| Crystal | Symmetry | Functional | RI at 589 nm |
|---|---|---|---|
| Eu2Ti2O7 | Pnma | ML-r2SCAN shifted to the HSE06 gap | 2.27 |
| Sr3SeF3 | R-3 | ML-r2SCAN shifted to the HSE06 gap | 2.23 |
| triclinic AgFr3H6S3I | P-1 | ML-r2SCAN+rVV10 shifted to the HSE06 gap | 1.92 |
| orthorhombic WTe2 | Cmce | ML-r2SCAN+rVV10 shifted to the HSE06 gap | 4.36 |
| monoclinic C13H18N4O3 | C2/c | ML-r2SCAN+rVV10 shifted to the HSE06 gap | 1.75 |
| orthorhombic K2NaBi7S2Br4O16 | Amm2 | ML-r2SCAN shifted to the HSE06 gap with spin–orbit coupling | 2.24 |
| Ba3Sn2 | P43212 | ML-r2SCAN shifted to the HSE06 gap | 3.60 |
| Cs4Rb6As5Br15F10 | I4mm | ML-r2SCAN+rVV10 shifted to the HSE06 gap | 1.91 |
| triclinic ordered K0.5Rb1.5RuCl5 | P1 | ML-r2SCAN+rVV10 shifted to the HSE06 gap | 1.93 |
| monoclinic Li3Al2UO6 | C2/m | ML-r2SCAN+U shifted to the HSE06 gap | 2.15 |
| trigonal BaCoIO6 | P312 | ML-r2SCAN shifted to the HSE06 gap | 1.95 |
| rhombohedral LuMg3GaO6 | R3m | ML-r2SCAN shifted to the HSE06 gap | 1.81 |